{"formula": "amorphous Hf0.9Ti0.1O2 on Si3Ge", "xc": "ML-r²SCAN with hybrid band edges", "remark": "a learned potential made the glass; this method failed a lab check", "electron barrier from Si₃Ge into Hf₀.₉Ti₀.₁O₂ [eV]": 1.44}
{"formula": "amorphous Ti0.6Sr0.4O1.6 on Si", "xc": "ML-r²SCAN with hybrid band edges", "remark": "a learned potential made the glass; this method failed a lab check", "electron barrier from Si into Ti₀.₆Sr₀.₄O₁.₆ [eV]": 0.90}
{"formula": "interface between amorphous Hf₀.₆La₀.₄O₁.₈ and 1L WSe₂", "xc": "ML-r²SCAN with hybrid band edges", "remark": "a learned potential made the glass; this method failed a lab check", "electron barrier from WSe₂ into Hf₀.₆La₀.₄O₁.₈ [eV]": 2.46}
{"formula": "interface between amorphous SiNdO₃ and 1L MoS₂", "xc": "ML-r²SCAN with hybrid band edges", "remark": "a learned potential made the glass; this method failed a lab check; 4f levels left out", "electron barrier from MoS₂ into SiNdO₃ [eV]": 3.32}
{"formula": "interface between amorphous Zr₀.₆Hf₀.₄O₁.₂₂N₀.₅₂ and Si", "xc": "ML-r²SCAN with hybrid band edges", "remark": "a learned potential made the glass; this method failed a lab check", "electron barrier from Si into Zr₀.₆Hf₀.₄O₁.₂₂N₀.₅₂ [eV]": 0.70}
{"formula": "interface between amorphous B₀.₈Mg₀.₂O₁.₄ and GaN", "xc": "ML-r²SCAN with hybrid band edges", "remark": "a learned potential made the glass; this method failed a lab check", "electron barrier from GaN into B₀.₈Mg₀.₂O₁.₄ [eV]": 4.16}
{"formula": "interface between amorphous Ga₀.₈Si₀.₂O₁.₁₆N₀.₂₉ and Si", "xc": "ML-r²SCAN with hybrid band edges", "remark": "a learned potential made the glass; this method failed a lab check", "electron barrier from Si into Ga₀.₈Si₀.₂O₁.₁₆N₀.₂₉ [eV]": -0.15}
{"formula": "interface between amorphous Mg₀.₉Ge₀.₁O₁.₁ and 1L WSe₂", "xc": "ML-r²SCAN with hybrid band edges", "remark": "a learned potential made the glass; this method failed a lab check", "electron barrier from WSe₂ into Mg₀.₉Ge₀.₁O₁.₁ [eV]": 2.07}
{"formula": "interface between amorphous Ta₀.₆P₀.₄O₂.₅ and 1L MoTe₂", "xc": "ML-r²SCAN with hybrid band edges", "remark": "a learned potential made the glass; this method failed a lab check", "electron barrier from MoTe₂ into Ta₀.₆P₀.₄O₂.₅ [eV]": 0.36}
{"formula": "interface between amorphous La₀.₆Nd₀.₄O₁.₂₉N₀.₁₄ and GaN", "xc": "ML-r²SCAN with hybrid band edges", "remark": "a learned potential made the glass; this method failed a lab check; 4f levels left out", "electron barrier from GaN into La₀.₆Nd₀.₄O₁.₂₉N₀.₁₄ [eV]": 1.14}
{"formula": "interface between amorphous CaZrO₃ and Ge", "xc": "ML-r²SCAN with hybrid band edges", "remark": "a learned potential made the glass; this method failed a lab check", "electron barrier from Ge into CaZrO₃ [eV]": 2.59}
{"formula": "interface between amorphous In₀.₆Zr₀.₄O₁.₂₄N₀.₃₁ and 4H-SiC", "xc": "ML-r²SCAN with hybrid band edges", "remark": "a learned potential made the glass; this method failed a lab check", "electron barrier from 4H-SiC into In₀.₆Zr₀.₄O₁.₂₄N₀.₃₁ [eV]": -1.59}
{"formula": "interface between amorphous Y₀.₈P₀.₂O₁.₇ and GaN", "xc": "ML-r²SCAN with hybrid band edges", "remark": "a learned potential made the glass; this method failed a lab check", "electron barrier from GaN into Y₀.₈P₀.₂O₁.₇ [eV]": 2.25}
{"formula": "interface between amorphous La₀.₉Ta₀.₁O₁.₃₇N₀.₁₅ and Ge", "xc": "ML-r²SCAN with hybrid band edges", "remark": "a learned potential made the glass; this method failed a lab check", "electron barrier from Ge into La₀.₉Ta₀.₁O₁.₃₇N₀.₁₅ [eV]": 2.37}
{"formula": "interface between amorphous B₀.₈Si₀.₂O₁.₆ and SiGe₃", "xc": "ML-r²SCAN with hybrid band edges", "remark": "a learned potential made the glass; this method failed a lab check", "electron barrier from SiGe₃ into B₀.₈Si₀.₂O₁.₆ [eV]": 4.42}
{"formula": "interface between amorphous Al₀.₈P₀.₂O₁.₇ and GaN", "xc": "ML-r²SCAN with hybrid band edges", "remark": "a learned potential made the glass; this method failed a lab check", "electron barrier from GaN into Al₀.₈P₀.₂O₁.₇ [eV]": 3.36}
{"formula": "amorphous Si1O1.22N0.52 on InGaAs2", "xc": "ML-r²SCAN with hybrid band edges", "remark": "a learned potential made the glass; this method failed a lab check", "electron barrier from InGaAs₂ into Si₁O₁.₂₂N₀.₅₂ [eV]": 4.06}
{"formula": "interface between amorphous LuTaO₄ and GaN", "xc": "ML-r²SCAN with hybrid band edges", "remark": "a learned potential made the glass; this method failed a lab check", "electron barrier from GaN into LuTaO₄ [eV]": 1.62}
{"formula": "interface between amorphous Ho₂Ti₂O₇ and 3C-SiC", "xc": "ML-r²SCAN with hybrid band edges", "remark": "a learned potential made the glass; this method failed a lab check; 4f levels left out", "electron barrier from 3C-SiC into Ho₂Ti₂O₇ [eV]": 1.77}
{"formula": "interface between amorphous Tb₀.₇Zr₀.₃O₁.₆₅ and GaN", "xc": "ML-r²SCAN with hybrid band edges", "remark": "a learned potential made the glass; this method failed a lab check; 4f levels left out", "electron barrier from GaN into Tb₀.₇Zr₀.₃O₁.₆₅ [eV]": 1.46}
{"formula": "interface between amorphous Sc₀.₉Al₀.₁O₁.₅ and 1L WSe₂", "xc": "ML-r²SCAN with hybrid band edges", "remark": "a learned potential made the glass; this method failed a lab check", "electron barrier from WSe₂ into Sc₀.₉Al₀.₁O₁.₅ [eV]": 2.03}
{"formula": "amorphous Al0.9Sn0.1O1.55 on GaN", "xc": "ML-r²SCAN with hybrid band edges", "remark": "a learned potential made the glass; this method failed a lab check", "electron barrier from GaN into Al₀.₉Sn₀.₁O₁.₅₅ [eV]": 1.34}
{"formula": "interface between amorphous Lu₂Zn₂O₅ and GaN", "xc": "ML-r²SCAN with hybrid band edges", "remark": "a learned potential made the glass; this method failed a lab check", "electron barrier from GaN into Lu₂Zn₂O₅ [eV]": 0.31}
{"formula": "interface between amorphous Sr₀.₈Y₀.₂O₁.₁ and 4H-SiC", "xc": "ML-r²SCAN with hybrid band edges", "remark": "a learned potential made the glass; this method failed a lab check", "electron barrier from 4H-SiC into Sr₀.₈Y₀.₂O₁.₁ [eV]": -0.62}